# Surrogate-model predictions for possibly hypothetical materials

[ML-HSE06] ErBiO4 (C2/c): electronic dielectric constant = 4.89